Machine-learning estimates for known or invented materials.

Task: estimate the ML-r²SCAN+rVV10 result for Y4Sb2PTe (space group P2/m, No. 10).
Answer: plasma energy 3.53 eV

Task: estimate the ML-r²SCAN result for Sc4Fe3CoB16 (space group P6/mmm, No. 191).
Answer: plasma energy 2.17 eV